# Approximate values from a learned model

formula & space group & functional & hole effective mass m$_h$* [m₀] \\
\hline
BaGa4Se7 & Pmn21 & ML-DFT (r2SCAN) & 1.37 \\
MgCd2As6O18 & R-3m & ML-r2SCAN+rVV10 & 3.6 \\
RbInSe2 & C2/c & ML-r2SCAN+rVV10 & 1.65 \\
CaKGeCl$_5$ & C2/c, No. 15 & ML-r2SCAN+rVV10 & 1.85 \\